Estimates, from a fitted model

# ML-estimated formation enthalpy [eV per atom]; ML-estimated Debye temperature [K]
PH5 0.05 230
K4Mn9S14 -1.10 250
NaZnBCl6 -1.47 180
Ce₃Si₂Co₆ -0.53 270
CsAgS2 -0.67 140
Mn₂CN₂Cl₂ -0.74 280
Ag3P 0.03 200
Na₅Ti₂BF₁₆ -3.31 330
BPdF₅ -2.34 250
Ga₃Fe₅O₁₂ -1.90 590
Mo2.5Pt1.5 -0.25 370
Cd4H7ClO7 -1.16 290
Zn₉CoAs₇ -0.27 290
Na₈SnS₆ -1.20 290
Ti₂GeFe₃ -0.48 460
YbGa₃ -0.47 260